compound  symmetry  functional  double refraction for 589 nm light
barium yttrium nickel oxide Ba5Y8Ni4O21  I4/m, no. 87  ML-r2SCAN+U shifted to the HSE06 gap  0.0235